# Estimates from a network trained on simulations for known or invented materials (not simulated directly)

According to ML-r²SCAN+rVV10 and HSE06, Ca1 Mn2 Sb2 (P-3m1, No. 164) has a high-frequency relative permittivity of 10.
According to ML-hybrid DFT (HSE06), Ga2 O7 Ti2 (Pba2, No. 32) has a high-frequency relative permittivity of 4.5.
According to ML-DFT (r2SCAN), Ba1 O7 S2 (P-1, No. 2) has a high-frequency relative permittivity of 2.3.
At the ML-DFT (r2SCAN) level, O1 Sr2 Te1 (P4/nmm, No. 129) shows a r2SCAN high-frequency relative permittivity of 4.8.
According to ML-hybrid DFT (HSE06), Al16 Co2 Fe1 Ni6 O34 (P-4m2, No. 115) has a high-frequency relative permittivity of 3.4.
According to ML-hybrid DFT (HSE06), Br3 O1 V1 (P-421m, No. 113) has a high-frequency relative permittivity of 3.9.
At the ML-hybrid DFT (HSE06) level, Be2 S1 Se2 Zn1 (Cmc21, No. 36) shows a high-frequency relative permittivity of 5.5.
According to ML-hybrid DFT (HSE06), Mg5 O18 Ta4 Zn3 (P3, No. 143) has a high-frequency relative permittivity of 3.8.
According to ML-hybrid DFT (HSE06), F1 K1 Li1 Ni1 O4 P1 (P21/c, No. 14) has a high-frequency relative permittivity of 2.5.
At the ML-hybrid DFT (HSE06) level, Mo4AsP7O32 (C2/m) shows a high-frequency relative permittivity of 3.2.
According to ML-hybrid DFT (HSE06), Cd4Ga6MoO16 (I-43m) has a high-frequency relative permittivity of 3.1.
At the ML-hybrid DFT (HSE06) level, Br4 Mn1 (I41/a, No. 88) shows a high-frequency relative permittivity of 7.0.
At the ML-r²SCAN and r²SCAN+rVV10 level, B1 Hf6 O24 Pd4 Ta1 (P321, No. 150) shows a high-frequency relative permittivity of 6.4.
At the ML-r²SCAN+rVV10 and HSE06 level, Ge4H7CuFO5 (P21/c) shows a high-frequency relative permittivity of 3.0.
According to ML-DFT (r2SCAN), Bi7 O9 Rb3 Se3 (P-6m2, No. 187) has a r2SCAN high-frequency relative permittivity of 5.8.
According to ML-DFT (r2SCAN), B3 I1 S9 Sr5 (C2221, No. 20) has a high-frequency relative permittivity of 4.3.
At the ML-hybrid DFT (HSE06) level, Hg3As2S6 (P-3) shows a high-frequency relative permittivity of 7.0.
According to ML-DFT (r2SCAN), BaZnSnS4 (Ama2) has a r2SCAN high-frequency relative permittivity of 4.8.
According to ML-hybrid DFT (HSE06), Fe1 Li1 O4 Si1 (Pc, No. 7) has a high-frequency relative permittivity of 2.9.
According to ML-hybrid DFT (HSE06), Hf1 O5 S1 (Pnma, No. 62) has a high-frequency relative permittivity of 2.8.
At the ML-DFT (r2SCAN) level, Cr1 F2 (C2/c, No. 15) shows a high-frequency relative permittivity of 2.7.
According to ML-hybrid DFT (HSE06), Ba4 Nb2 O12 Te1 (R3m, No. 160) has a high-frequency relative permittivity of 4.2.
At the ML-hybrid DFT (HSE06) level, CsHgTeO3 (R-3m) shows a high-frequency relative permittivity of 3.4.
According to ML-hybrid DFT (HSE06), C12H18N4O2 (C2/c, No. 15) has a high-frequency relative permittivity of 2.7.